Surrogate-model predictions

{"formula": "bixbyite In2O3", "sg": "Ia-3", "case": "Si on O's site next to interstitial vanadium (V, which isn't a vacancy)", "xc": "ML-estimated HSE06", "binding energy of the complex (positive if bound) for Si_O[0] + vanadium_i[2+] ⇌ (Si_O–vanadium_i)[2+] [eV]": 1.62}
{"formula": "cubic CaF2", "case": "Mn_Ca-Si_Ca pair", "xc": "ML-HSE06", "association energy for Mn_Ca(-1) + Si_Ca(0) → Mn_Ca–Si_Ca(-1) [eV]": 1.37}